- LiGaTiSiO6 [Cm, #8]: ML-r²SCAN shifted to the HSE06 gap onset of direct absorption at 1 per μm 5.03 eV
- FrNb4Al3O15 [P21/c, #14]: ML-r2SCAN net moment 0.000 μB per atom
- Sc2TiO5 [I41/amd]: ML-r2SCAN Young's modulus 182 GPa
- YH2/InGaAs2(110) Schottky contact: ML-r²SCAN with HSE06 band edges (remark: this method failed a lab check) hole barrier 0.74 eV
- Sr2In5Pd3Au21 [Pmn21, #31]: ML-r2SCAN elastic constant (C66) 23.6 GPa
- LiCrC2O6 [P21/c, #14]: ML-r²SCAN+U shifted to the HSE06 gap onset of direct absorption at 10 per μm 5.37 eV
- HoBi2O4F [P4/mmm, #123]: ML-r2SCAN refractive index 2.21
- Au2ZnSiS4 [P1, #1]: ML-r2SCAN electron polaron binding 18 meV
- K3NaMg2Pb2 [Pm]: ML-r2SCAN permittivity at 633 nm (ε1) 3.8
- YFeNi [Pmmn, #59]: ML-r2SCAN resistivity times mean free path along best axis 16.7 ×10⁻¹⁶ Ω m²
- SrThInCl5 [C2/c, #15]: ML-HSE06 estimated least direct gap 2.88 eV
- Mg2Zn6FeRh9 [Fmmm, #69]: ML-r2SCAN log moment slope with log volume 0.51